Machine-learning estimates, not calculations

compound, functional, remark, result
Pm3̄m LaPd₃(111)/R3̄m Ba₃Nb₂O₈(0001) junction, ML-r2SCAN+rVV10, this method failed a lab check: work of separation, work per unit area to separate the interface into two free surfaces 1.26 J/m^2
P6̄m2 GaSe(0001)/F4̄3m BP(111)A junction, ML-r2SCAN+rVV10, -, work per unit area to separate the interface into two free surfaces 0.3 J/m^2
Fm-3m Co2MnGe(110) on Fm-3m Ba2MgWO6(111), ML-r2SCAN+rVV10, this method failed a lab check: work of separation, work per unit area to separate the interface into two free surfaces 1.16 J/m^2
I4₁/amd Sn(100)/P6₃/mmc ZrNi₃(101̄1) junction, ML-r2SCAN+rVV10, -, work per unit area to separate the interface into two free surfaces 3.39 J/m^2
P3̄m1 HfS₂(0001)/P6₃mc AlN(101̄0) junction, ML-r2SCAN+rVV10, -, work per unit area to separate the interface into two free surfaces 0.53 J/m^2
Pnma SrRuO3(010) on I-4 ZnAl2Se4(100), ML-r2SCAN+rVV10, this method failed a lab check: work of separation, work per unit area to separate the interface into two free surfaces 0.66 J/m^2
Cmce Ga(111)/P6₃/mmc AuSn(101̄0) junction, ML-r2SCAN+rVV10, -, work per unit area to separate the interface into two free surfaces 1.38 J/m^2
P4/mmm FePd(101) on Fm-3m Pt(111), ML-r2SCAN+rVV10, -, work per unit area to separate the interface into two free surfaces 4.2 J/m^2
P6₃/mmc BaAgSb(112̄0)/Pnnm CaCl₂(110) junction, ML-r2SCAN+rVV10, -, work per unit area to separate the interface into two free surfaces 0.41 J/m^2
I4₁/amd MoB(001)/I4/mmm SrGa₄(112) junction, ML-r2SCAN+rVV10, -, work per unit area to separate the interface into two free surfaces 2.57 J/m^2
P4/mmm TiAl(110) on Pm-3m HfIr3(111), ML-r2SCAN+rVV10, -, work per unit area to separate the interface into two free surfaces 4.74 J/m^2
P6₃/mmc K₃Sb(101̄0)/P4₂/nmc ZrO₂(101) junction, ML-r2SCAN+rVV10, -, work per unit area to separate the interface into two free surfaces 0.44 J/m^2
R3̄m As(0001)/I4/mmm NbGa₃(001) junction, ML-r2SCAN+rVV10, -, work per unit area to separate the interface into two free surfaces 1.22 J/m^2
Pmc2₁ ScAlN₂(010) [wurtzite (10-10)]/C2/m MgV₂O₆(001) junction, ML-r2SCAN+rVV10, -, work per unit area to separate the interface into two free surfaces 1.91 J/m^2
R3̄m TlErS₂(0001)/Fm3̄m LiF(100) junction, ML-r2SCAN+rVV10, -, work per unit area to separate the interface into two free surfaces 0.17 J/m^2
Pm-3m Ti3InN(111) on Pm-3m NdB6(111), ML-r2SCAN+rVV10, -, work per unit area to separate the interface into two free surfaces 3.57 J/m^2
I4/mmm TiAl3(001) on Pmmn Cu3Al(001), ML-r2SCAN+rVV10, -, work per unit area to separate the interface into two free surfaces 3.13 J/m^2
P6₃/mmc PtSb(101̄1)/P4/mmm TaRu(101) junction, ML-r2SCAN+rVV10, -, work per unit area to separate the interface into two free surfaces 3.13 J/m^2
NiAl(110) on MoO2(−101) (tugarinovite structure), ML-r2SCAN+rVV10, "this method has passed no lab check, and failed one on pairs that react", reversible work per unit area to separate the interface into two free surfaces 1.79 J/m^2
Pnma BiF₃(010)/C2/c SrAl₄O₇(001) junction, ML-r2SCAN+rVV10, -, work per unit area to separate the interface into two free surfaces 1.78 J/m^2
Cmc2₁ BaMgF₄(010)/Pnma SrSnO₃(001) junction, ML-r2SCAN+rVV10, -, work per unit area to separate the interface into two free surfaces 0.99 J/m^2
Fm3̄m Co(100)/P6̄m2 ZrTe(112̄0) junction, ML-r2SCAN+rVV10, -, work per unit area to separate the interface into two free surfaces 2.53 J/m^2
Pnma Ir₂Si(100)/Pnnm NiSb₂(010) junction, ML-r2SCAN+rVV10, -, work per unit area to separate the interface into two free surfaces 2.97 J/m^2
P3̄m1 Ni₂In₃(101̄0)/R3̄ ZnTiO₃(0001) junction, ML-r2SCAN+rVV10, this method failed a lab check: work of separation, work per unit area to separate the interface into two free surfaces 1.44 J/m^2
Fm-3m Pb(111) on Fm-3m SnF3(110), ML-r2SCAN+rVV10, this method failed a lab check: work of separation, work per unit area to separate the interface into two free surfaces 0.42 J/m^2
Im3̄m W(110)/R3̄m RbYS₂(101̄4) junction, ML-r2SCAN+rVV10, this method failed a lab check: work of separation, work per unit area to separate the interface into two free surfaces 1.15 J/m^2
P2₁3 RhSi(100)/I4/mmm MoSi₂(001) junction, ML-r2SCAN+rVV10, -, work per unit area to separate the interface into two free surfaces 3.25 J/m^2
Nb(110) on top of scheelite-type CaMoO₄(001), ML-r2SCAN+rVV10, this method failed a lab check: a work of adhesion's change between two substrates, reversible work per unit area to separate the interface into two free surfaces 2.02 J/m^2
P6/mmm YGa₂(0001)/Pm3̄m TmIn₃(111) junction, ML-r2SCAN+rVV10, -, work per unit area to separate the interface into two free surfaces 2.11 J/m^2
CoAl(110) on top of TiSi₂(111) (C49 type), ML-r2SCAN+rVV10, "this method has passed no lab check, and failed one on pairs that react", reversible work per unit area to separate the interface into two free surfaces 3.12 J/m^2
P4/mmm NbIr(110)/Pca2₁ CoAsS(010) junction, ML-r2SCAN+rVV10, this method failed a lab check: work of separation, work per unit area to separate the interface into two free surfaces 3.37 J/m^2
Pm3̄m VRh₃(100)/P6₃/mmc Ti(0001) junction, ML-r2SCAN+rVV10, -, work per unit area to separate the interface into two free surfaces 5.9 J/m^2